Calculated results with some random noise added

We ran approximate HSE06 on nitrogen on the carbon site next to a Si_C substitution in 4H-SiC [P63mc] and found that its transition level above valence band (+1/-1) is 2.95 eV.